Values estimated by a neural network for possibly hypothetical materials (not calculations):

Q: What does ML-r2SCAN+rVV10 give for the rhombohedral RbTmS₂(0001)/cubic BN(110) interface (remark: this method failed a lab check)?
A: The work of separation is 0.23 J/m².

Q: What does ML-r2SCAN+rVV10 give for the cubic LaMg₂(111)/rhombohedral Sb₂Te₃(0001) interface (remark: this method failed a lab check)?
A: The work of separation is 1.81 J/m².

Task: estimate the ML-r2SCAN+rVV10 result for R-3 CaPdF6(01-12) on P-3m1 SrMg2As2(0001) (remark: this method failed a lab check).
Answer: work of separation 2.52 J/m²

Q: What does ML-r2SCAN+rVV10 give for the hcp Lu(101̄1)/cubic NbN(100) interface (remark: this method failed a lab check)?
A: The work of separation is 3.17 J/m².

Task: estimate the ML-r2SCAN+rVV10 result for the cubic TaC(100)/tetragonal NbP(101) interface, fit 3 (remark: this method failed a lab check).
Answer: work of separation 2.21 J/m²

Q: What does ML-r2SCAN+rVV10 give for the cubic CaF₂(111)/monoclinic InTaO₄(010) interface (remark: this method failed a lab check)?
A: The work of separation is 0.89 J/m².

Q: What does ML-r2SCAN+rVV10 give for the SiO₂(101) [P4₁2₁2]/cubic ZnS(110) interface (remark: this method failed a lab check)?
A: The work of separation is 1.43 J/m².

Task: estimate the ML-r2SCAN+rVV10 result for the cubic SrTiO₃(100)/cubic Mg₃NF₃(100) interface (remark: this method failed a lab check).
Answer: work of separation 2.54 J/m²